To the reader: each result here is what a machine-learned model estimates the named functional would give, not a calculation or measurement. Some random noise has been added.

Evaluating the work of separation (relaxed separated slabs minus the joined interface, per unit area, with the impurity on its preferred side) for the Al(111)/B-ended aluminium diboride-type HfB2(0001) boundary decorated with Al at a coverage of 0.89 ML (remark: not checked against measurements) with ML-estimated r2SCAN gives 1.7 J/m².
In this work, the interface segregation energy (lowest-energy interface site minus semiconductor bulk site) for the F_i defect at the interface between Zr5Si3 and Si(111) (remark: an idealized interface) at the ML-estimated r2SCAN level is -2.6 eV.
ML-estimated r2SCAN+rVV10 | an overlayer of Mo(110) on Sc2O3(110) (bixbyite structure) with 13.2 atoms of S per square nanometre at the buried interface (remark: this method failed a lab check: a work of adhesion's change between two substrates) | relaxed work of separation (cost per unit area of detaching the film, with the impurity on the more favourable face) | 0.55 J/m²
The ML-estimated HSE06 prediction for the defect-pair binding energy (all species neutral, positive for attraction) of a defect pair in germanium with Mo substituting for Ge next to one Ba atom in place of a host Ge atom is 1.9 eV.
For reference, the ML-estimated HSE06 pair binding strength (energy by which the neutral pair lies below its separate neutral constituents) for Cl occupying one O site and Fe substituting for Al in adjacent positions in the θ-Al2O3 lattice is about 1.91 eV.
In the ML-estimated HSE06 description of a pair of adjacent defects in SiGe comprising Re occupying one Si site and one Ag atom in an interstitial position, the defect-pair binding energy (all species neutral, positive for attraction) is about 1.6 eV.
Property: pairwise binding energy; system: silicon with vanadium substituting for Si sitting right next to interstitial Ni (remark: all defects neutral); ML-estimated HSE06 value: 2.1 eV.
The ML-estimated HSE06 functional places the pair binding energy for an interstitial Hf atom next to the Re-on-Ge substitution in SiGe (remark: all defects neutral) at 2.4 eV.
The ML-estimated r2SCAN number for the segregation energy per atom (most stable interface position minus a position inside the semiconductor) of the Zn-on-Si substitution at the interface of Si(001) with an overlayer of TaC (rock salt) (remark: an idealized interface) is -1.87 eV.
The ML-estimated HSE06 number for the pairing energy (isolated neutral defects minus neutral pair, positive if bound) of the first-neighbour pair formed by a single O vacancy and the P-on-Al substitution in rhombohedral LaAlO3 is 0.6 eV.
Modelling a single Cr interstitial sitting between the Nb6C5 film and the Si(111) surface (remark: an idealized interface) with ML-estimated r2SCAN, one finds that the best-site segregation energy (interface minus semiconductor interior) is -1.89 eV.
If you need the relaxed work of separation (impurity left on the energetically preferred surface) for Au(111) on Pt-ended PtCoO2(0001) (delafossite structure) with 1/4 ML of Zr trapped beneath the film (remark: not checked against measurements), ML-estimated r2SCAN gives 2.32 J/m².
System: a complex of Nb substituting for Cu and a single Cu interstitial at nearest-neighbour separation in Cu2O (Pn-3m); functional: ML-estimated HSE06; pair dissociation energy (energy needed to split the neutral pair into isolated neutral defects): 1.08 eV.
For a system consisting of a single Co interstitial at the PdGa/Si(001) interface (remark: an idealized interface), the ML-estimated r2SCAN best-site segregation energy is about -1.7 eV.
In this work, the work of separation after relaxation for Os(0001) on B-ended aluminium diboride-type TiB2(0001) with F at 7.2 atoms per nm² trapped beneath the film (remark: not checked against measurements) at the ML-estimated r2SCAN level is 0.7 J/m2.
For Bi on a host lattice site at the buried interface of Zr6FeAl2-covered Si(001) (remark: an idealized interface), the bulk-to-interface transfer energy (dopant energy at the best interface site minus that in the semiconductor) expected from ML-estimated r2SCAN is -1.6 eV.
